{"formula": "AlNb5Ca6Sr6O26", "sg": "P212121", "case": "substitutional Pr on the Ca site, in the growth that favours it most", "xc": "ML-r2SCAN with HSE06 band edges", "remark": "further charges may be stable", "midgap formation energy [eV]": -1.44}
{"formula": "RuPSe", "sg": "P21/c", "case": "substitutional As on the Se site, in the growth that favours it most", "xc": "ML-r2SCAN with HSE06 band edges", "remark": "further charges may be stable", "midgap formation energy [eV]": 0.48}
{"formula": "X1-Tm2SiO5", "case": "Cu interstitial defect", "xc": "an ML model of the study of a defect (r2SCAN, against HSE06's band edges)", "remark": "further charges may be stable", "defect formation energy (DFE) with EF at the center of the band gap, under defect-favoring growth conditions [eV]": 2.83}
{"formula": "Bi4Cu3La3", "sg": "I-43d", "case": "substitutional Au on the Cu site, in the growth that favours it most", "xc": "ML-r2SCAN+rVV10 with HSE06 band edges", "remark": "further charges may be stable", "midgap formation energy [eV]": 0.12}
{"formula": "Bi2BaO6", "sg": "P-31m", "case": "substitutional W on the Bi site", "xc": "an ML model of the study of a defect (r2SCAN, against HSE06's band edges)", "remark": "further charges may be stable", "defect formation energy (DFE) with EF at the center of the band gap, under defect-favoring growth conditions [eV]": 0.34}
{"formula": "GaMg2PN4", "sg": "Pmn21", "case": "substitutional Ce on the Ga site, in the growth that favours it most", "xc": "ML-r2SCAN with HSE06 band edges", "remark": "further charges may be stable", "midgap formation energy [eV]": 1.94}
{"formula": "ZnSn3Te4", "sg": "P-4m2", "case": "antisite Zn on the Te sublattice, in the growth that favours it most", "xc": "ML-r2SCAN+rVV10 with HSE06 band edges", "remark": "further charges may be stable", "midgap formation energy [eV]": 2.02}
{"formula": "Ba3BO3As", "sg": "P63/mmc", "case": "substitutional C on the As site, in the growth that favours it most", "xc": "ML-r2SCAN with HSE06 band edges", "remark": "further charges may be stable", "midgap formation energy [eV]": 3.24}